{"formula": "amorphous (SiO2)0.98(Al2O3)0.02", "xc": "ML-r2SCAN with HSE06's shift", "remark": "a learned potential made the glass; this method failed a lab check", "estimated Tauc gap [eV]": 7.84}
{"formula": "Ba0.5Ca0.5Hf0.25Ti0.75O3–Ba0.5Ca0.5TiO3 heterointerface grown on LaLu0.75Y0.25O3(001)", "xc": "an ML model of a dielectric-dependent hybrid + SOC", "remark": "this method failed a lab check", "hole barrier from the first layer into the second [eV]": -0.14}
{"formula": "two-layer Sr2CuO2Br2", "xc": "ML-r2SCAN+rVV10", "remark": "this method failed a lab check", "work of separation [J/m²]": 0.297}
{"formula": "amorphous Hf59Al41 oxynitride with 10% N", "xc": "ML-r2SCAN+rVV10", "remark": "a learned potential made the glass", "Young's modulus [GPa]": 159}
{"formula": "MnFeCuSnBr8", "sg": "I-4", "xc": "ML-DFT (r2SCAN)", "formation energy [eV/atom]": -0.75}
{"formula": "K0.5Ag0.5TaO3/BaTiO3 on YScO3(001)", "xc": "an ML model of a dielectric-dependent hybrid + SOC", "remark": "this method failed a lab check", "electron barrier from the first layer into the second [eV]": -0.27}
{"formula": "ZrPd3 contact on 4H-SiC(000-1)", "xc": "ML-DFT (r2SCAN)", "interface energy [J/m²]": 1.52}
{"formula": "Dy2O3(110) [Ia-3] covered by SnSb2Te4(0001) [R-3m]", "xc": "ML-r2SCAN+rVV10 with HSE06 band edges", "remark": "4f levels left out", "valence offset (film less substrate) [eV]": 1.73}
{"formula": "EuZr3C2P2", "sg": "R-3m", "case": "(0001) slab", "xc": "ML-DFT (r2SCAN)", "surface energy [J/m2]": 1.80}
{"formula": "copper (Cu)", "sg": "Fm-3m", "case": "dilute Ag dopant", "xc": "ML-DFT (r2SCAN)", "heat of solution from its element [eV]": 0.61}
{"formula": "YbGaC3", "sg": "P6/mmm", "case": "(0001) slab", "xc": "ML-RPBE", "adsorption energy of N by RPBE [eV]": 0.63}
{"formula": "Ba3Ag3Ge", "sg": "C2/m", "xc": "ML-DFT (r2SCAN)", "plasma frequency [eV]": 1.92}